Estimates, from a fitted model

compound | ML-estimated elastic constant C11 [GPa]
SiAg [Pm-3m] | 140
GeCd2 | 90
AuCrCu | 182
K3CeSe3 | 43.3
potassium dichloroargentate | 46.9
Sr0.1Mg1.9Si | 118
Zn2GeS4 | 78
Nb0.4Mo0.6 | 385
Zr(CrO4)2 | 115
La0.25Y0.75P | 168
MnCrCoF7 | 136
Ni0.96Co0.04F2 | 146
PCl3F2 [I4] | 11.8
ScIrGa5 | 196
KRbF2 | 62
Ba0.5Mn0.5O | 124
PtGa3 | 165
Rh0.2Cu0.8 | 204
Sr2Hf1.06Ti0.94O6 [Pm-3m] | 327
SrBi | 62
Na2Mn5SbO12 | 192
BeAgBrCl2 | 26.4
Ca5P3F | 113
ErVTe4 [I41/amd] | 76
RbBeF3 | 40.8
P0.01As0.99 | 114
Nb5N7 | 530
Ni0.69Pt0.31 | 291
V3Bi5.26Ce1.74 | 108
La0.616Al0.8Co6.32W0.264 | 201
ScMg2 | 92
Ta0.2W0.8 | 475